Estimates, from a fitted model

Columns: ML-estimated band gap E_g [electronvolts]; ML-estimated thermal conductivity [W/m·K]; ML-estimated bulk modulus [GPa]; ML-estimated melting point [K]
Ge2MnSe6Sr, 1.91 0.86 36 1056
AgBiSe0.2S0.8O, 1.30 0.468 75 1161
CdCu2SeO6, 2.68 2.51 61 1145
V3Pt2O9, 1.22 7.0 90 1210
CdAsS3, 2.38 1.14 33 877
Tb4Si2Se3O7, 2.97 2.35 120 1909
PtKCsC4Br2N4, 3.82 1.18 13 600
Nb2Ba2O7 (Imma), 3.77 1.30 100 1782
NbNdCa2O6, 3.94 1.94 140 2417
Rb3La0.99Ce0.01V2O8, 3.75 1.50 44 1504
Pd0.9408Ni0.0192Pt0.02Ge1.02Cu0.03Se0.94S0.02, 0.62 1.79 100 1071
NaTeN3, 2.96 2.00 23 554
SnS1.9Se0.1, 2.06 3.21 31 1006
BaSr4.99Cd0.01S6, 3.99 3.70 53 2270
HfNF, 3.33 6.2 180 2222
Ag5.52Na0.48PS5Br, 2.25 0.231 40 910